# Properties predicted by machine learning for possibly hypothetical materials

With ML-r2SCAN, we obtain for Cu2Sb on diamond(110) an interface energy of 4.24 J/m².

With ML-r2SCAN, we obtain for the VPd₃/Si(110) contact, with Sb segregation an interface energy of -0.48 J/m².

With ML-r2SCAN, we obtain for the Ca/InGaAs₂(001) contact an interface energy of -3.58 J/m².

Calculations on the TiC/diamond(111) contact with ML-r2SCAN yield an interface energy of 2.84 J/m².